Estimates for ideal, clean interfaces

Task: estimate the ML-estimated r2SCAN+rVV10 result for a ZnCN2 (100)/Ba2In2O5 (100) stack.
Answer: ideal work of separation 1.13 J/m2

Q: What does ML-estimated r2SCAN+rVV10 give for a PtTe (0001)/V2C (010) stack?
A: The ideal work of separation is 2.01 J/m2.

Q: What does ML-estimated r2SCAN+rVV10 give for a Nb4O5 (201)/SrY2O4 (100) stack (remark: this method failed a lab check: work of separation)?
A: The ideal work of separation is 0.88 J/m2.

Q: What does ML-estimated r2SCAN+rVV10 give for a V3Sb (110)/Cu3TaTe4 (110) stack (remark: this method failed a lab check: work of separation)?
A: The ideal work of separation is 2.79 J/m2.

Q: What does ML-estimated r2SCAN+rVV10 give for P6/mmm AlB2(0001) on Fm-3m Rb2Te(111) (remark: this method failed a lab check: work of separation)?
A: The ideal work of separation is 0.37 J/m2.

Task: estimate the ML-estimated r2SCAN+rVV10 result for Fm-3m ThGe(100) on P4/nmm Ba2OTe(001) (remark: this method failed a lab check: work of separation).
Answer: ideal work of separation 0.52 J/m2

Q: What does ML-estimated r2SCAN+rVV10 give for an YPd3 (111)/Be (0001) stack?
A: The ideal work of separation is 3.43 J/m2.

Q: What does ML-estimated r2SCAN+rVV10 give for a Mg (0001)/YPtSb (110) stack (remark: this method failed a lab check: work of separation)?
A: The ideal work of separation is 1.51 J/m2.

Q: What does ML-estimated r2SCAN+rVV10 give for a MgPd (100)/FeAl3Si2 (100) stack?
A: The ideal work of separation is 3.5 J/m2.

Task: estimate the ML-estimated r2SCAN+rVV10 result for a Zr5Al3C (0001)/Mo2GaC (0001) stack.
Answer: ideal work of separation 4.89 J/m2

Task: estimate the ML-estimated r2SCAN+rVV10 result for a NiSb (10-11)/Tb (0001) stack.
Answer: ideal work of separation 3.46 J/m2

Task: estimate the ML-estimated r2SCAN+rVV10 result for a SrTiO3 (110)/Cu2SiSe3 (010) stack.
Answer: ideal work of separation 1.35 J/m2